{"formula": "Mo(110) [Im-3m] on top of B6P(01-12) [R-3m], coincidence cell 2", "xc": "ML-r2SCAN+rVV10", "interface dipole potential step ΔV [eV]": 0.06}